Output of a DFT surrogate (not calculations)

ML-r2SCAN with HSE06 band edges run on orthorhombic CdZnS2 in Pna21, orthorhombic, nickel at the zinc position (Ni_Zn), in the growth that favours it most (remark: further charges may be stable) finished: defect formation enthalpy with the Fermi energy at midgap = 0.46 eV
ML-r2SCAN+rVV10 run on tetragonal Sr3Cu2O4Br2 in I4/mmm, tetragonal finished: predicted energy band gap = 0.39 eV
an ML model of a dielectric-dependent hybrid+SOC run on AgNbO3/La0.5Y0.5LuO3 on SrTiO3(001) (remark: this method failed a lab check) finished: band offset VBM(AgNbO3) − VBM(La0.5Y0.5LuO3) = 0.31 eV
ML-HSE06+SOC run on Si0.28125Ge0.71875/AlP0.75Sb0.25 on GaAs(110) (remark: this method failed a lab check) finished: band offset CBM(AlP0.75Sb0.25) − CBM(Si0.28125Ge0.71875) = -0.15 eV
ML-RPBE run on (0001)-oriented rhombohedral Zr2Co3Ge2 surface in R3m, rhombohedral finished: RPBE adsorption energy of N = -1.44 eV
ML-r2SCAN run on CeNbB2 in Cmm2 finished: predicted energy band gap = 0.00 eV
ML-r2SCAN run on orthorhombic dimolybdenum carbide finished: modulus of rigidity (G) = 153 GPa
ML-RPBE run on Pt3In2P2 in R-3m, (10-14) surface finished: RPBE adsorption energy of H = -0.14 eV
ML-HSE06+SOC run on In0.5Ga0.5As/Al0.0625Ga0.9375As0.75Sb0.25 heterostructure grown on InP(001) (remark: this method failed a lab check) finished: band offset VBM(In0.5Ga0.5As) − VBM(Al0.0625Ga0.9375As0.75Sb0.25) = -0.27 eV
ML-r2SCAN, quasi-harmonic to first order run on ScSn7Te10 in P-62m finished: average linear CTE at 300 K (r2SCAN) = 16.3 10⁻⁶/K
ML-HSE06 run on triclinic Ba3Ti3CoBO12 in P1, triclinic finished: formation energy per atom = -2.91 eV atom⁻¹
ML-r2SCAN run on trigonal Nb6Zn4Ge15Pt5 in P312, trigonal finished: modulus of rigidity (G) = 69 GPa
ML-r2SCAN run on NbNi2Zn in Fm-3m finished: predicted energy band gap = 0.00 eV
ML-r2SCAN run on (150)-oriented orthorhombic Ni3CO2 surface in Immm, orthorhombic finished: E_vac − EF = 4.65 eV
ML-r2SCAN run on WO3–MgO glass (79 mol% WO3, 21 mol% MgO) (remark: a learned potential made the glass) finished: zero-frequency dielectric constant = 9.8
ML-r2SCAN run on (110)-oriented cubic V6AuSi surface in Pm-3, cubic finished: r2SCAN-calculated adsorption energy E_ads for OOH = 1.57 eV
ML-r2SCAN with HSE06 band edges run on orthorhombic FeB31N32 in Imm2, orthorhombic, interstitial iron (Fe_i) (remark: further charges may be stable) finished: (0/1+) defect level above the top of the valence band = 2.79 eV
ML-r2SCAN run on trigonal MgCu3C2 in P-3m1, trigonal finished: modulus of rigidity (G) = 58 GPa
ML-r2SCAN+rVV10 run on ScAlN2(100) (Pmc21) [wurtzite (11-20)] with a Ca3V2O8(201) (C2/m) overlayer (remark: this method failed a lab check) finished: W_sep = 1.64 J/m2
ML-r2SCAN with HSE06's shift run on SiO2–B2O3–Li2O glass (77.3 mol% SiO2, 12.3 mol% B2O3, 10.4 mol% Li2O) (remark: a learned potential made the glass; this method failed a lab check) finished: predicted optical gap E_opt from Tauc extrapolation = 7.47 eV
ML-r2SCAN+rVV10 run on Pt(100) contact to single-layer Bi2Te3 finished: energy per unit area to separate the interface into unrelaxed slabs = 2.55 J/m2
ML-r2SCAN+rVV10 with HSE06 band edges run on film of SrN2O6(100) (Pa-3) on CaGe2O5(10-1) (P-1) finished: band offset VBM(SrN2O6) − VBM(CaGe2O5) = -1.25 eV
ML-r2SCAN+rVV10 run on NbPdTe5 homobilayer (remark: this method failed a lab check) finished: work of separation W_sep = 0.357 J/m2
an ML model of a dielectric-dependent hybrid+SOC run on SrZr0.75Ge0.25O3/AgNbO3 heterostructure grown on SrTiO3(001) (remark: this method failed a lab check) finished: band offset CBM(AgNbO3) − CBM(SrZr0.75Ge0.25O3) = -2.78 eV
ML-r2SCAN run on (011)-oriented beta-niobium monohydride surface finished: E_vac − EF = 4.26 eV
ML-r2SCAN run on orthorhombic Sr3V2O8 (strontium orthovanadate) in Cmce, orthorhombic, neutral vanadium vacancy (Vac_V), V-rich finished: formation enthalpy = 12.99 eV
ML-r2SCAN run on orthorhombic Y2In9Ni2Pd4Pt in Pmm2, orthorhombic, In and Pt on each other's sites, charge: 0 finished: formation energy of a close antisite pair = 1.03 eV
ML-r2SCAN run on a-SiO2/a-HfO2 (oxide layer: 75% Ta + 25% Rb) (remark: a learned potential made the glass; this method failed a lab check; the HfO2 is largely crystalline) finished: ΔVt = -0.809 V
ML-r2SCAN run on tetragonal VMnIr4Ga2 in P4/mmm, tetragonal finished: bulk modulus = 254 GPa
ML-r2SCAN+rVV10 run on film of Y(0001) on WSi2(101) (remark: this method failed a lab check) finished: W_sep = 3.57 J/m2
ML-r2SCAN run on ZnSe(110) with a Sc3Si5 overlayer finished: interfacial energy γ = -0.22 J/m2
ML-RPBE run on Ca12In3Fe5CoGe11 in Pmm2, (010) surface finished: E_ads of OH (RPBE) = -1.61 eV